ML-DFT-r2SCAN gives Na₅Se₂F₂ in C2/m, no. 12 a transverse sound speed of 2.3 km/s. ML-DFT-r2SCAN gives La₃NiPt₂Sn₃ in P6̄2m, no. 189 an elastic constant (C11) of 148 GPa. ML-HSE06 + SOC gives the GaAsP (P content 37.5%)/AlP interface, coherently strained to (001)-oriented Al₀.₄₃₇₅Ga₀.₅₆₂₅P a predicted first layer's gap of 1.8 eV. ML-DFT-r2SCAN gives Sr₄Pd₅Zn₂ in P2/m, no. 10 a wavelength (dip in reflectance) of 479 nm. ML-DFT-r2SCAN gives Ta₄CoAs in I422, no. 97 a transverse sound speed of 2.9 km/s. ML-r2SCAN+U+rVV10 predicts that CoGa₂F₈ in C2/m, no. 12 has a mean sound speed of 3.2 km/s. ML-DFT-r2SCAN gives Ta₃Mn₈Al in P3m1, no. 156 an interband ε2 (0.5 eV) of 77. ML-DFT-r2SCAN predicts that Ba₂PoO in R3̄m, no. 166 has a volume of 33 Å³ per atom. ML-DFT-r2SCAN predicts that Li₁₂TaTl₂In₈Pd in P4/mmm, no. 123 has a cohesive energy with spin-orbit coupling of 2.4 eV/atom. ML-DFT-r2SCAN predicts that Sr2Ge4ZnAl3 in P-4m2 has an interband ε2 (3 eV) of 22. ML-DFT-r2SCAN gives ScZrPt₁₀ in Pmmm, no. 47 a permittivity at 633 nm (ε2) of 29. ML-DFT-r2SCAN gives K₆BeIn₃Hg₃F₂₀ in C2/c, no. 15 a density of 4.7 g/cm³.